- Ti(0001) in contact with Ti-terminated 312 MAX-structured Ti₃SiC₂(0001): ML-r²SCAN+rVV10 (remark: this method failed a lab check) interfacial cleavage energy 4.51 J/m2
- Ti(0001) on MgWO4(010) (wolframite structure): ML-r²SCAN+rVV10 (remark: this method failed a lab check) interfacial cleavage energy 2.49 J/m2
- CuZn(110) on TiO2-ended BaTiO3(001) (cubic perovskite structure): ML-r²SCAN+rVV10 (remark: this method failed a lab check) interfacial cleavage energy 1.09 J/m2
- Pb(001) in contact with orthorhombic perovskite-structured CaTiO₃(001): ML-r²SCAN+rVV10 (remark: this method failed a lab check) interfacial cleavage energy 0.45 J/m2
- AgMg(110) in contact with TaN(001) (rock salt type): ML-r²SCAN+rVV10 (remark: this method failed a lab check) interfacial cleavage energy 1.75 J/m2
- Ru(0001) in contact with Ti-terminated 211 MAX-structured Ti₂AlC(0001): ML-r²SCAN+rVV10 (remark: this method failed a lab check) interfacial cleavage energy 5.87 J/m2
- Au(001) in contact with B-terminated aluminium diboride-structured ScB₂(0001): ML-r²SCAN+rVV10 (remark: this method failed a lab check) interfacial cleavage energy 3.06 J/m2
- Na(110) in contact with N-terminated ε-Fe2N-structured Ta₂N(0001): ML-r²SCAN+rVV10 (remark: this method failed a lab check) interfacial cleavage energy 1.37 J/m2
- Ir(111) in contact with rock salt-structured VN(001): ML-r²SCAN+rVV10 (remark: this method failed a lab check) interfacial cleavage energy 2.59 J/m2
- Ag(001) in contact with antifluorite-structured Na₂O(111): ML-r²SCAN+rVV10 (remark: this method failed a lab check) interfacial cleavage energy 0.50 J/m2
- Au(001) in contact with Fe2P-structured Pd₂Si(112̄1): ML-r²SCAN+rVV10 (remark: this method failed a lab check) interfacial cleavage energy 2.60 J/m2
- AgMg(110) on BaO-ended BaTiO3(001) (cubic perovskite structure): ML-r²SCAN+rVV10 (remark: this method failed a lab check) interfacial cleavage energy 0.64 J/m2
- Fe(110) in contact with Nb-terminated aluminium diboride-structured NbB₂(0001): ML-r²SCAN+rVV10 (remark: this method failed a lab check) interfacial cleavage energy 5.21 J/m2
- Ga(010) in contact with anti-anatase-structured Mo₂N(100): ML-r²SCAN+rVV10 (remark: this method failed a lab check) interfacial cleavage energy 2.50 J/m2
- Ru(0001) in contact with V-terminated aluminium diboride-structured VB₂(0001): ML-r²SCAN+rVV10 (remark: this method failed a lab check) interfacial cleavage energy 6.05 J/m2
- Sb(0001) in contact with Y-terminated aluminium diboride-structured YB₂(112̄1): ML-r²SCAN+rVV10 (remark: this method failed a lab check) interfacial cleavage energy 1.42 J/m2